We used a machine-learned model to estimate what the named method would give for every value below; these are not calculations or measurements. Some random noise has been added.

The Eb for neutral defects (isolated defects minus complex) for the H-Se pair (H_i–Se_As) in B3 AlAs, according to surrogate HSE06, is 0.5 eV.
The surrogate HSE06 number for the complex binding energy (neutral pair from neutral constituents, energy cost of separating the pair) of the fluorine–manganese complex (F_C–Mn_Si) in zincblende silicon carbide is 2.1 eV.
What does surrogate HSE06 give for the pair binding energy for neutral pair from neutral constituents (energy released on pairing) of the complex formed by an Au-on-Ge substitution and a C interstitial in zinc-blende Si0.5Ge0.5 (ordered alloy)? 0.8 eV.
Result for a complex of niobium in an interstitial position and zirconium in an interstitial position in zinc-blende GaP (F-43m, #216), surrogate HSE06 level, association energy (isolated defects minus complex) for neutral defects: about 1.2 eV.
We consider Ca on Si(001) with the phosphorus-on-Si substitution at the interface (remark: an idealized interface), for which the surrogate r2SCAN interfacial segregation energy (energy at the preferred interface site, taking the semiconductor interior as zero) is -1.4 eV.
We consider the Zr₀.₉Y₀.₁O₁.₉₅/Si(001) interface with the iron interstitial (remark: an idealized interface; a learned potential made the glass), for which the surrogate r2SCAN interfacial segregation energy is 0.2 eV.
The surrogate r2SCAN data give the dopant segregation energy (positive if the dopant prefers the semiconductor interior to every interface site) for magnesium on a host lattice site at the Zr₀.₇La₀.₃O₁.₈₅/Si(001) interface (remark: an idealized interface; a learned potential made the glass) as -1.5 eV.
For a system consisting of the Au_i defect at an interface site in the In₀.₉P₀.₁O₁.₆/Si(001) stack (remark: an idealized interface; a learned potential made the glass), the surrogate r2SCAN bulk-to-interface transfer energy (dopant energy at the best interface site minus that in the semiconductor) is -2.0 eV.
[surrogate r2SCAN] The segregation energy (final minus initial energy as the dopant leaves the semiconductor interior for the best interface site) for the sodium interstitial at the Si(001) face beneath a layer of Y₂Au (remark: an idealized interface) is about -1.6 eV.
The binding energy (positive if bound) for neutral pair from neutral constituents obtained with surrogate HSE06 for a pair made of Au replacing Al and Si replacing La in rhombohedral lanthanum aluminium oxide is 3.85 eV.
The surrogate HSE06 pair binding energy for neutral pair from neutral constituents (positive = bound) for a defect pair of a substitutional Pd impurity and the Zr interstitial in Si is 2.04 eV.
For the copper interstitial at the buried interface of ScNi-covered Si(001) (remark: an idealized interface), the dopant segregation energy (best interface site relative to the semiconductor interior, negative if the interface is preferred) expected from surrogate r2SCAN is about -2.96 eV.
For As at the Hf position complexed with Mg at the Hf position in HfO2 (Pca2_1), surrogate HSE06 gives the pairing energy for neutral pair from neutral constituents (isolated defects minus complex) as 5.4 eV.
